According to ML-r2SCAN meta-GGA, Na4CdO5 [I4/m] has an estimated min. direct gap of 1.77 eV.

According to ML-r2SCAN meta-GGA, MnRhSn [#194] has a bulk-to-shear modulus ratio of 3.52.